Surrogate-model predictions for real and hypothetical materials (not calculations)

Formula  Functional  Remark  ΔEv (first layer relative to the second layer) [eV]
β-Al0.75Ga1.25O3/β-Al0.75In0.25GaO3 on β-Ga2O3(010)  an ML model of a dielectric-dependent hybrid + spin-orbit coupling  this method failed a lab check  0.00
junction between LaScO₃ and PbTiO₃, coherently strained to (001)-oriented Ba₀.₅Sr₀.₅Hf₀.₂₅Sn₀.₇₅O₃  an ML model of a dielectric-dependent hybrid + spin-orbit coupling  this method failed a lab check  -1.06
junction between PbHfₓTi₁₋ₓO₃ (x = 0.75) and KNbO₃, coherently strained to (001)-oriented SrTiO₃  an ML model of a dielectric-dependent hybrid + spin-orbit coupling  this method failed a lab check  1.04
junction between Ba₀.₅Ca₀.₅Zr₀.₅Hf₀.₅O₃ and KTaO₃, coherently strained to (001)-oriented PrScO₃  an ML model of a dielectric-dependent hybrid + spin-orbit coupling  this method failed a lab check  -0.33
PbTiO3/La0.5Y0.5ScO3 on SrTiO3(001)  an ML model of a dielectric-dependent hybrid + spin-orbit coupling  this method failed a lab check  1.10
β-In0.25Ga1.75O3/β-Al1.5Ga0.5O3 on β-Al0.75In0.25GaO3(001)  an ML model of a dielectric-dependent hybrid + spin-orbit coupling  this method failed a lab check  0.29
junction between β-(InₓGa₁₋ₓ)₂O₃ (x = 0.25) and β-(AlₓGa₁₋ₓ)₂O₃ (x = 0.75), coherently strained to (001)-oriented β-Ga₂O₃  an ML model of a dielectric-dependent hybrid + spin-orbit coupling  this method failed a lab check  0.42
junction between YInO₃ and PbHfO₃, coherently strained to (001)-oriented KTa₀.₅Nb₀.₅O₃  an ML model of a dielectric-dependent hybrid + spin-orbit coupling  this method failed a lab check  -0.56